A fitted model's guesses for possibly hypothetical materials (not simulated directly)

We ran ML-r²SCAN+rVV10 with HSE06 band edges on the Li3Sb (110) [Fm-3m]/CaS (100) [Fm-3m] interface and found that its conduction band lineup (Li3Sb measured from CaS) is 0.11 eV. When the LiCl (100) [Fm-3m]/LuNiSb (100) [F-43m] interface is calculated with ML-r²SCAN+rVV10 with HSE06 band edges, the conduction band lineup (LiCl measured from LuNiSb) is 2.37 eV. When I-4 Hg2GeSe4(001) on Fm-3m K2Pt(111) is calculated with ML-r²SCAN+rVV10 with HSE06 band edges, the conduction band lineup (Hg2GeSe4 measured from K2Pt) is -1.30 eV. We ran ML-r²SCAN+rVV10 with HSE06 band edges on the LaYO3 (001) [Pnma]/Rb2O (111) [Fm-3m] interface, lattice match 2 and found that its conduction band lineup (LaYO3 measured from Rb2O) is 1.71 eV. When the Ba2OTe (001) [P4/nmm]/BaO (100) [Fm-3m] interface is calculated with ML-r²SCAN+rVV10 with HSE06 band edges, the conduction band lineup (Ba2OTe measured from BaO) is -0.28 eV. We ran ML-r²SCAN+rVV10 with HSE06 band edges on C2/c BiVO4(010) on P21/m Zn3Mo2O9(001) and found that its conduction band lineup (BiVO4 measured from Zn3Mo2O9) is -1.32 eV. When P-3m1 BaMg2Sb2(10-11) on Fm-3m RbI(110), fit 2 is calculated with ML-r²SCAN+rVV10 with HSE06 band edges, the conduction band lineup (BaMg2Sb2 measured from RbI) is -0.71 eV. When the B4C (010) [Cm]/DyNiSb (110) [F-43m] interface is calculated with ML-r²SCAN+rVV10 with HSE06 band edges (remark: 4f levels left out), the conduction band lineup (B4C measured from DyNiSb) is 2.08 eV. When the PbSe (111) [Fm-3m]/Cu2HgSiS4 (010) [Pmn21] interface is calculated with ML-r²SCAN+rVV10 with HSE06 band edges, the conduction band lineup (PbSe measured from Cu2HgSiS4) is 0.25 eV. We ran ML-r²SCAN+rVV10 with HSE06 band edges on the GeO2 (10-10) [P3121]/SiS2 (100) [Ibam] interface and found that its conduction band lineup (GeO2 measured from SiS2) is -0.72 eV. When F-43m ZnS(110) on R-3m MgAl2Se4(0001) is calculated with ML-r²SCAN+rVV10 with HSE06 band edges, the conduction band lineup (ZnS measured from MgAl2Se4) is 0.10 eV. We ran ML-r²SCAN+rVV10 with HSE06 band edges on the ZnO (0001)B [P63mc]/BaO2H2 (001) [P21/c] interface, lattice match 2 and found that its conduction band lineup (ZnO measured from BaO2H2) is -2.77 eV. We ran ML-r²SCAN+rVV10 with HSE06 band edges on the LaAlO3 (01-12) [R-3c]/BaPdS2 (110) [Cmcm] interface and found that its conduction band lineup (LaAlO3 measured from BaPdS2) is 2.54 eV. We ran ML-r²SCAN+rVV10 with HSE06 band edges on P63mc CdSe(10-10) on P3121 GaPO4(0001) and found that its conduction band lineup (CdSe measured from GaPO4) is -2.55 eV. We ran ML-r²SCAN+rVV10 with HSE06 band edges on the La2O3 (0001) [P-3m1]/Ca3VN3 (100) [Cmcm] interface, lattice match 2 and found that its conduction band lineup (La2O3 measured from Ca3VN3) is 0.33 eV. When the BaNb2O6 (010) [C2221]/WS2 (0001) [P63/mmc] interface is calculated with ML-r²SCAN+rVV10 with HSE06 band edges, the conduction band lineup (BaNb2O6 measured from WS2) is 0.60 eV. When the Cu3PSe4 (110) [Pmn21]/ZnAl2O4 (100) [Fd-3m] interface is calculated with ML-r²SCAN+rVV10 with HSE06 band edges, the conduction band lineup (Cu3PSe4 measured from ZnAl2O4) is -1.61 eV. When I4/mmm BaO2(110) on 4H SiC(11-20) is calculated with ML-r²SCAN+rVV10 with HSE06 band edges, the conduction band lineup (BaO2 measured from SiC) is -0.96 eV. We ran ML-r²SCAN+rVV10 with HSE06 band edges on the MgH2 (110) [P42/mnm]/HfO2 (110) [Pca21] interface and found that its conduction band lineup (MgH2 measured from HfO2) is 0.12 eV. When the ScAlO3 (001) [Pnma]/Si (110) [Fd-3m] interface is calculated with ML-r²SCAN+rVV10 with HSE06 band edges, the conduction band lineup (ScAlO3 measured from Si) is 1.56 eV. We ran ML-r²SCAN+rVV10 with HSE06 band edges on the AgBr (100) [Fm-3m]/Xe (100) [Fm-3m] interface and found that its conduction band lineup (AgBr measured from Xe) is -2.79 eV. When the CuAlO2 (11-20) [P63/mmc]/BiOF (001) [P4/nmm] interface is calculated with ML-r²SCAN+rVV10 with HSE06 band edges, the conduction band lineup (CuAlO2 measured from BiOF) is 2.07 eV. We ran ML-r²SCAN+rVV10 with HSE06 band edges on the Cu2HgSiS4 (010) [Pmn21]/HfSe2 (0001) [P-3m1] interface and found that its conduction band lineup (Cu2HgSiS4 measured from HfSe2) is 0.52 eV. When the BP (100) [F-43m]/ZnTe (110) [F-43m] interface is calculated with ML-r²SCAN+rVV10 with HSE06 band edges, the conduction band lineup (BP measured from ZnTe) is 0.08 eV. When Fd-3m Ca2Nb2O7(110) on Pnnm RuSb2(110), fit 2 is calculated with ML-r²SCAN+rVV10 with HSE06 band edges, the conduction band lineup (Ca2Nb2O7 measured from RuSb2) is 0.76 eV. When the YPO4 (100) [I41/amd]/CsN3 (100) [I4/mcm] interface is calculated with ML-r²SCAN+rVV10 with HSE06 band edges, the conduction band lineup (YPO4 measured from CsN3) is 1.13 eV. When R3m InSe(0001) on P63/mmc InGaO3(0001) is calculated with ML-r²SCAN+rVV10 with HSE06 band edges, the conduction band lineup (InSe measured from InGaO3) is 0.02 eV. We ran ML-r²SCAN+rVV10 with HSE06 band edges on the HgCdO2 (100) [C2/m]/ZnGa2S4 (100) [I-4] interface and found that its conduction band lineup (HgCdO2 measured from ZnGa2S4) is -1.18 eV. When the GaSb (110) [F-43m]/AlGaAs2 (100) [P-4m2] [zincblende (110)] interface is calculated with ML-r²SCAN+rVV10 with HSE06 band edges, the conduction band lineup (GaSb measured from AlGaAs2) is -0.38 eV. When Pnma MoO3(100) on P4/nmm BaHI(001) is calculated with ML-r²SCAN+rVV10 with HSE06 band edges, the conduction band lineup (MoO3 measured from BaHI) is -2.85 eV. When the MoTe2 (0001) [P63/mmc]/GeO2 (100) [P42/mnm] interface, lattice match 2 is calculated with ML-r²SCAN+rVV10 with HSE06 band edges, the conduction band lineup (MoTe2 measured from GeO2) is 1.16 eV. When the YPO4 (100) [I41/amd]/LuNbO4 (010) [C2/c] interface is calculated with ML-r²SCAN+rVV10 with HSE06 band edges, the conduction band lineup (YPO4 measured from LuNbO4) is 2.57 eV.